According to ML-DFT (r2SCAN), PtSr [No. 63] has a plasma frequency ωp of 1.31 eV.
At the ML-DFT (r2SCAN) level, C10Hf2MgMo6Ta6 [No. 12] shows a plasma frequency ωp of 2.95 eV.